At the ML-r²SCAN with HSE06 band edges level, a native oxygen interstitial ($\mathrm{O_{i}}$) in MgSiO$_3$ (space group C2/c) (in the growth that favours it most) (remark: further charges may be stable) shows a formation energy with Fermi level at valence band top (charge +2) of 2.91 eV. According to ML-r²SCAN with HSE06 band edges, a native selenium interstitial ($\mathrm{Se_{i}}$) in cadmium gallium selenide (CdGa$_2$Se$_4$) (space group I$\bar{4}$) (in the growth that favours it most) (remark: further charges may be stable) has a formation energy with Fermi level at valence band top (charge +2) of 0.75 eV.